# ML estimates

ML-HSE06 run on SnZn2O4 (space group I41/amd) finished: predicted band gap = 2.63 eV
ML-HSE06 run on VSc8Si7O28 (space group P1, #1) finished: predicted band gap = 3.30 eV
ML-HSE06 run on AuHfH (space group P4/nmm, #129) finished: predicted band gap = 0.00 eV
ML-HSE06 run on PbCa2Li4Cl10 (space group P1, #1) finished: predicted band gap = 5.40 eV